1. BaNiO3 (P63/mmc), Co on Ni's site: ML-r2SCAN with HSE06 band edges (remark: further charges may be stable) trap level E<sub>t</sub> − E<sub>v</sub> (0/-1) 2.18 eV
2. tetragonal BeZnSi<sub>2</sub>P<sub>4</sub> (I-4, #82), Cr substitutional on Zn: ML-r2SCAN with HSE06 band edges (remark: further charges may be stable) trap level E<sub>t</sub> − E<sub>v</sub> (0/-1) 1.51 eV
3. tetragonal beryllium aluminum telluride (BeAlTe<sub>2</sub>) (I-42d, #122), Be vacancy defect: ML-HSE06 (remark: further charges may be stable) trap level E<sub>t</sub> − E<sub>v</sub> (0/-1) 0.41 eV
4. orthorhombic calcium indium sulfide (CaIn<sub>2</sub>S<sub>4</sub>) (Fddd, #70), antisite S on the In sublattice: ML-HSE06 (remark: further charges may be stable) trap level E<sub>t</sub> − E<sub>v</sub> (0/-1) 1.38 eV
5. orthorhombic yttrium fluoride (YF<sub>3</sub>) (Pnma, #62), Y interstitial: ML-HSE06 (remark: further charges may be stable) trap level E<sub>t</sub> − E<sub>v</sub> (0/-1) 8.88 eV
6. hexagonal calcium gallium arsenide (Ca<sub>6</sub>GaAs<sub>5</sub>) (P6<sub>3</sub>/mcm, #193), antisite Ca on the Ga sublattice: ML-r2SCAN with HSE06 band edges (remark: further charges may be stable) trap level E<sub>t</sub> − E<sub>v</sub> (0/-1) 0.21 eV
7. cubic strontium oxide (SrO) (Fm-3m, #225), Li substitutional on Sr: ML-r2SCAN with HSE06 band edges (remark: further charges may be stable) trap level E<sub>t</sub> − E<sub>v</sub> (0/-1) 0.89 eV
8. tetragonal AgCuCdSiS<sub>4</sub> (I-4, #82), H substitutional on S: ML-DD-RSH-CAM (remark: further charges may be stable) trap level E<sub>t</sub> − E<sub>v</sub> (0/-1) 2.16 eV
9. Zn3BeSe4 (I-42m), Zn vacancy: ML-r2SCAN+rVV10 with HSE06 band edges (remark: further charges may be stable) trap level E<sub>t</sub> − E<sub>v</sub> (0/-1) 0.61 eV
10. Cu3VTe4 (P-43m), Si on V's site: ML-r2SCAN+rVV10 with HSE06 band edges (remark: further charges may be stable) trap level E<sub>t</sub> − E<sub>v</sub> (0/-1) 0.13 eV
11. trigonal Nb<sub>3</sub>SBr<sub>7</sub> (P3m1, #156), Se substitutional on Br: ML-r2SCAN+rVV10 with HSE06 band edges (remark: further charges may be stable) trap level E<sub>t</sub> − E<sub>v</sub> (0/-1) 0.98 eV
12. tetragonal Mg<sub>11</sub>As<sub>4</sub>Se<sub>5</sub> (I-4m2, #119), antisite Se on the Mg sublattice: ML-r2SCAN+rVV10 with HSE06 band edges (remark: further charges may be stable) trap level E<sub>t</sub> − E<sub>v</sub> (0/-1) 1.48 eV
13. monoclinic lead tin sulfide (PbSnS<sub>2</sub>) (P2<sub>1</sub>/m, #11), Tl substitutional on Pb: ML-r2SCAN+rVV10 with HSE06 band edges (remark: further charges may be stable) trap level E<sub>t</sub> − E<sub>v</sub> (0/-1) 0.01 eV
14. MgZnSn2As4 (I-4), Si on As's site: ML-r2SCAN+rVV10 with HSE06 band edges (remark: further charges may be stable) trap level E<sub>t</sub> − E<sub>v</sub> (0/-1) 0.18 eV
15. triclinic Cd<sub>3</sub>BTe<sub>3</sub>P<sub>7</sub> (P-1, #2), antisite Cd on the Te sublattice: ML-r2SCAN+rVV10 with HSE06 band edges (remark: further charges may be stable) trap level E<sub>t</sub> − E<sub>v</sub> (0/-1) 0.89 eV
16. monoclinic calcium silver tin sulfide (CaAg<sub>2</sub>SnS<sub>4</sub>) (Pc, #7), S vacancy defect: ML-r2SCAN with HSE06 band edges (remark: further charges may be stable) trap level E<sub>t</sub> − E<sub>v</sub> (0/-1) 2.05 eV
17. triclinic SrZr(PO<sub>4</sub>)<sub>2</sub> (P-1, #2), Au substitutional on Zr: ML-HSE06 (remark: further charges may be stable) trap level E<sub>t</sub> − E<sub>v</sub> (0/-1) 1.71 eV
18. Zn3ZrSi2O9 (P21/c), N on O's site: ML-r2SCAN with HSE06 band edges (remark: further charges may be stable) trap level E<sub>t</sub> − E<sub>v</sub> (0/-1) 2.34 eV
19. cubic lithium magnesium rhodium hydride (LiMgRhH<sub>6</sub>) (P-43m, #215), Fe substitutional on Li: ML-DD-RSH-CAM (remark: further charges may be stable) trap level E<sub>t</sub> − E<sub>v</sub> (0/-1) 4.86 eV
20. orthorhombic CaB<sub>4</sub>S<sub>7</sub> (Pmn2<sub>1</sub>, #31), Fe substitutional on Ca: ML-HSE06 (remark: further charges may be stable) trap level E<sub>t</sub> − E<sub>v</sub> (0/-1) 2.61 eV
21. MgCo2O4 (Pnma), Mg on Co's site: ML-r2SCAN with HSE06 band edges (remark: further charges may be stable) trap level E<sub>t</sub> − E<sub>v</sub> (0/-1) 0.86 eV
22. Bi6TeO12 (R-3), Cl on O's site: ML-r2SCAN+rVV10 with HSE06 band edges (remark: further charges may be stable) trap level E<sub>t</sub> − E<sub>v</sub> (0/-1) 2.49 eV
23. trigonal strontium beryllium arsenide (SrBe<sub>2</sub>As<sub>2</sub>) (P-3m1, #164), antisite Be on the Sr sublattice: ML-r2SCAN with HSE06 band edges (remark: further charges may be stable) trap level E<sub>t</sub> − E<sub>v</sub> (0/-1) 0.99 eV
24. Mg2PN3 (Cmc21), C on N's site: ML-HSE06 (remark: further charges may be stable) trap level E<sub>t</sub> − E<sub>v</sub> (0/-1) 1.51 eV
25. cubic copper niobium sulfide (Cu<sub>3</sub>NbS<sub>4</sub>) (P-43m, #215), N substitutional on S: ML-r2SCAN with HSE06 band edges (remark: further charges may be stable) trap level E<sub>t</sub> − E<sub>v</sub> (0/-1) 0.88 eV
26. monoclinic nickel aluminum oxide (NiAl<sub>4</sub>O<sub>7</sub>) (C2/c, #15), Al vacancy defect: ML-r2SCAN with HSE06 band edges (remark: further charges may be stable) trap level E<sub>t</sub> − E<sub>v</sub> (0/-1) 1.49 eV
27. monoclinic lead tin oxide (PbSn<sub>7</sub>O<sub>16</sub>) (P2, #3), O interstitial: ML-DD-RSH-CAM (remark: further charges may be stable) trap level E<sub>t</sub> − E<sub>v</sub> (0/-1) 3.63 eV
28. monoclinic thulium bismuth telluride (TmBiTe<sub>3</sub>) (P2<sub>1</sub>/m, #11), antisite Tm on the Bi sublattice: ML-r2SCAN with HSE06 band edges (remark: further charges may be stable; 4f levels left out) trap level E<sub>t</sub> − E<sub>v</sub> (0/-1) 1.62 eV
29. monoclinic indium titanium oxide (In<sub>2</sub>Ti<sub>2</sub>O<sub>7</sub>) (C2/m, #12), Mn substitutional on In: ML-DD-RSH-CAM (remark: further charges may be stable) trap level E<sub>t</sub> − E<sub>v</sub> (0/-1) 3.08 eV
30. orthorhombic rubidium indium telluride (RbInTe) (Pnma, #62), In vacancy defect: ML-r2SCAN+rVV10 with HSE06 band edges (remark: further charges may be stable) trap level E<sub>t</sub> − E<sub>v</sub> (0/-1) 0.24 eV
31. orthorhombic ScAsS<sub>3</sub> (Pnma, #62), Se substitutional on As: ML-r2SCAN+rVV10 with HSE06 band edges (remark: further charges may be stable) trap level E<sub>t</sub> − E<sub>v</sub> (0/-1) 0.94 eV
32. cubic aluminum phosphide (AlP) (F-43m, #216), Ge substitutional on P: ML-DD-RSH-CAM (remark: further charges may be stable) trap level E<sub>t</sub> − E<sub>v</sub> (0/-1) 1.10 eV